At the ML-hybrid DFT (HSE06) level, the monoclinic Hg$_3$K$_2$Ge$_2$Te$_8$(10$\bar{1}$) surface [C2, monoclinic] (from the bulk band edges) shows a valence band maximum below the vacuum level of 5.13 eV.

At the ML-r2SCAN+rVV10 level, rhombohedral In$_3$TeO$_3$ [R$\bar{3}$, rhombohedral] shows a formation energy of -1.23 eV/atom.

At the ML-DFT (r2SCAN) level, crystalline W$_3$TiN$_4$ on amorphous HfO$_2$ (remark: a learned potential made the glass) shows an unrelaxed W$_{ad}$ of 2.39 J m-2.

According to ML-r2SCAN+U, rhombohedral Mn$_3$ZnO$_7$ [R$\bar{3}$, rhombohedral] (remark: without LO-TO splitting) has a highest-frequency Γ mode without LO–TO splitting of 705 cm⁻¹.

At the ML-r2SCAN+rVV10 level, amorphous barium silicon oxynitride (Si/(Ba+Si) = 0.47, N/(N+O) = 0.24) (remark: a learned potential made the glass) shows a mass per unit volume of 4.52 g/cm³.

According to ML-r2SCAN+rVV10, the trigonal ZrTe$_2$(0001)/zircon GdVO$_4$(100) interface (remark: this method failed a lab check) has an ideal work of separation (W$_{sep}$) of 0.33 J m-2.

According to ML-DFT (r2SCAN), TaNi3 on c-BN(110) has an interfacial energy σ of 3.89 J m-2.

According to ML-r2SCAN with HSE06 band edges, Rh$_3$Te$_2$ in contact with AlSb(110) (remark: this method failed a lab check) has a φ$_{Bn}$ of 1.06 eV.